Surrogate-model predictions for possibly hypothetical materials (not first-principles results):

Pd3Au8Mg3 (space group Pm) was studied in ML-DFT (r2SCAN), where its mean imaginary part of the interband dielectric function from 800 to 2500 nm equals 39.2.
Within ML-DFT (r2SCAN), Ti8PtAg3 (space group P4/mmm) is found to have a mean imaginary part of the interband dielectric function from 800 to 2500 nm of 36.0.
Within ML-DFT (r2SCAN), ScV4B3Mo4Ru6 (space group R3m) is found to have a mean imaginary part of the interband dielectric function from 800 to 2500 nm of 46.2.
Within ML-DFT (r2SCAN), Al2Y2GeSi (space group Amm2) is found to have a mean imaginary part of the interband dielectric function from 800 to 2500 nm of 24.0.